Surrogate-model predictions

Calculations on Al on C's site next to O on C's site in 4H-SiC in P63mc with estimated HSE06 (remark: shallow levels aren't counted) yield a double donor level (2+/1+) above Ev of 0.47 eV.
With surrogate HSE06, we obtain for a Co interstitial paired with a Ti atom occupying a Hf lattice site in monoclinic ordered Hf0.5Zr0.5O2 in Pc, #7 (ordered alloy structure) (remark: shallow levels aren't counted) a double donor level (2+/1+) above Ev of 2.74 eV.
With surrogate HSE06, we obtain for a missing Si atom paired with an Al atom occupying a Si lattice site in α-quartz silicon(IV) oxide (remark: shallow levels aren't counted) an acceptor level (0/1-) above Ev of 2.16 eV.
Calculations on O on Hf's site next to interstitial Li in monoclinic HfO2 in P21/c with ML-estimated HSE06 (remark: shallow levels aren't counted) yield a transition level (3-/5-) above Ev of 5.61 eV.